At the ML-r²SCAN+rVV10 level, glassy Ge₀.₆₆Ba₀.₂₄Al₀.₁O₀.₈₀₂N₀.₆₀₅ (remark: a learned potential made the glass) shows a formation energy per atom (E_form) of -1.52 eV/atom.
According to ML-r²SCAN+rVV10, glassy (HfO₂)₀.₅₅₄(SiO₂)₀.₃₁₆(Al₂O₃)₀.₁₃ (remark: a learned potential made the glass) has a formation energy per atom (E_form) of -3.38 eV/atom.
According to ML-r²SCAN+rVV10, amorphous Ta69Ba17Al14 oxide (remark: a learned potential made the glass) has a formation energy per atom (E_form) of -3.14 eV/atom.
At the ML-r²SCAN+rVV10 level, amorphous C59Ge29H12 at 2.506 g/cm³ (remark: a learned potential made the glass) shows a formation energy per atom (E_form) of 0.43 eV/atom.
According to ML-r²SCAN+rVV10, amorphous Ta50Ba26Ti16Te8 oxide (remark: a learned potential made the glass) has a formation energy per atom (E_form) of -3.06 eV/atom.
At the ML-r²SCAN+rVV10 level, glassy (Lu₂O₃)₀.₇₈₅(Nb₂O₅)₀.₀₈₄(SiO₂)₀.₁₃₁ (remark: a learned potential made the glass) shows a formation energy per atom (E_form) of -3.60 eV/atom.
According to ML-r2SCAN, non-crystalline Co₉₁Y₉ (at.%) (remark: a learned potential made the glass) has a formation energy per atom (E_form) of 0.05 eV/atom.
According to ML-r²SCAN+rVV10, glassy (Ga₂O₃)₀.₆₆₇(SiO₂)₀.₃₃₃ (remark: a learned potential made the glass) has a formation energy per atom (E_form) of -2.20 eV/atom.
At the ML-r²SCAN+rVV10 level, amorphous Hf17Se58Te25 (remark: a learned potential made the glass) shows a formation energy per atom (E_form) of -0.53 eV/atom.
According to ML-r²SCAN+rVV10, glassy (La₂O₃)₀.₅₅₄(Ta₂O₅)₀.₂₃₂(HfO₂)₀.₂₁₄ (remark: a learned potential made the glass) has a formation energy per atom (E_form) of -3.61 eV/atom.
At the ML-r²SCAN+rVV10 level, glassy (SiO₂)₀.₇₁₆(Al₂O₃)₀.₁₃₆(BaO)₀.₁₄₈ (remark: a learned potential made the glass) shows a formation energy per atom (E_form) of -3.10 eV/atom.
According to ML-r²SCAN+rVV10, amorphous Si43Al41Au16 oxynitride with 52% N (remark: a learned potential made the glass) has a formation energy per atom (E_form) of -1.89 eV/atom.
According to ML-r²SCAN+rVV10, glassy Co₃₅Si₅₅H₁₀ (at.%, 2.855 g/cc) (remark: a learned potential made the glass) has a formation energy per atom (E_form) of 0.02 eV/atom.
At the ML-r²SCAN+rVV10 level, amorphous Zr46Al31Hf23 oxide (remark: a learned potential made the glass) shows a formation energy per atom (E_form) of -3.56 eV/atom.
According to ML-r²SCAN+rVV10, glassy Sb₇₁S₂₉ (at.%) (remark: a learned potential made the glass) has a formation energy per atom (E_form) of -0.01 eV/atom.
At the ML-r²SCAN+rVV10 level, amorphous Si70Ni30 oxynitride with 7% N (remark: a learned potential made the glass) shows a formation energy per atom (E_form) of -2.55 eV/atom.
At the ML-r²SCAN+rVV10 level, glassy Cu₄₀C₁₁N₄₅H₄ (at.%, 2.890 g/cc) (remark: a learned potential made the glass) shows a formation energy per atom (E_form) of 0.25 eV/atom.
At the ML-r²SCAN+rVV10 level, amorphous La53Ta34Ti13 oxide (remark: a learned potential made the glass) shows a formation energy per atom (E_form) of -3.52 eV/atom.
At the ML-r²SCAN+rVV10 level, glassy (WO₃)₀.₉(MgO)₀.₁ (remark: a learned potential made the glass) shows a formation energy per atom (E_form) of -2.28 eV/atom.
According to ML-r²SCAN+rVV10, glassy (In₂O₃)₀.₂₉₉(GeO₂)₀.₄₂₉(HfO₂)₀.₂₇₃ (remark: a learned potential made the glass) has a formation energy per atom (E_form) of -2.20 eV/atom.
At the ML-r²SCAN+rVV10 level, glassy Zr₂₂Te₄₉S₂₉ (at.%) (remark: a learned potential made the glass) shows a formation energy per atom (E_form) of -0.58 eV/atom.
According to ML-r²SCAN+rVV10, glassy (HfO₂)₀.₆₆₇(Ta₂O₅)₀.₂₉₃(Lu₂O₃)₀.₀₄ (remark: a learned potential made the glass) has a formation energy per atom (E_form) of -3.42 eV/atom.
According to ML-r²SCAN+rVV10, glassy Si₀.₇₅Al₀.₂₅O₀.₉₃₈N₀.₆₂₅ (remark: a learned potential made the glass) has a formation energy per atom (E_form) of -2.16 eV/atom.
At the ML-r²SCAN+rVV10 level, amorphous Sn7Ta6Te87 (remark: a learned potential made the glass) shows a formation energy per atom (E_form) of 0.03 eV/atom.